Estimates, from a fitted model

# ML-estimated high-frequency relative permittivity; ML-estimated formation enthalpy per atom [eV per atom]
Fm-3m Hf0.37S1.9Y0.63: 7.6, -2.02
Cd0.52Sn0.48S (Fm-3m, no. 225): 10.8, -0.57
SeF6: 1.92, -1.62
Ga0.08In0.92P: 9.3, -0.36
SrP2Br8: 4.04, -0.98